At the ML-r2SCAN+rVV10 with HSE06 band edges level, P4/nmm WO3(001) on Fd-3m Gd2Ti2O7(100) (remark: 4f levels left out) shows a valence band offset ΔEv (positive if lower in Gd2Ti2O7) of -0.48 eV.

At the ML-HSEsol level, Zn3AsN in Pm-3m shows a ΔEf of -0.02 eV atom⁻¹.